These notes report only estimates from a machine-learned model of what the named methods would give, not calculations or measurements. Some random noise has been added.

The table lists the estimated HSE06 capture energy (drop in energy on adding one neutral interstitial to the neutral cluster) for O at an interstitial site added to a complex of one vacancy and four Mg on adjoining lattice sites in diamond cubic Si (Fd-3m) as 3.7 eV.
Estimated HSE06 pairing energy for neutral defects (energy released on pairing) for Bi on Si's site next to interstitial Zn in zinc-blende SiGe (F-43m, an ordered alloy): about 0.4 eV.
We consider the defect in germanium made by adding the O_i defect to a monovacancy with one Se substituted in its first shell, for which the estimated HSE06 trap binding energy (last interstitial only, all species neutral, positive if trapped) is 2.08 eV.
The estimated HSE06 prediction for the binding energy (positive if they attract) (between neutral defects) of Ni_Ge–Sc_i in zinc-blende Si0.5Ge0.5 (ordered arrangement of the alloy atoms) is 2.2 eV.
The short answer is that the estimated HSE06 interstitial trapping energy for an extra O atom between lattice sites added to a vacancy decorated with two B on adjacent substitutional sites in diamond cubic Si (Fd-3m) (remark: all defects neutral) is 3.0 eV.
Using estimated HSE06, we find that the total vacancy-dopant binding energy for a cluster of one Se and two N substituted next to a vacancy in Si (remark: all defects neutral) is 7.9 eV.
Evaluating the binding energy (positive if they attract) (between neutral defects) for the (Al(i) + Ni(Ge)) complex in α-germanium with estimated HSE06 gives 2.6 eV.
Q: What is the estimated HSE06 binding energy (neutral defects, energy cost of separating the pair) for B in an interstitial position neighboring Sr replacing Ge in zinc blende Si0.5Ge0.5 (compositionally ordered alloy)? A: 3.4 eV.
Here the binding energy (positive if they attract) (between neutral defects) for a pair made of substitutional Cr and substitutional Cr in Si-I is given by estimated HSE06 as 2.3 eV.
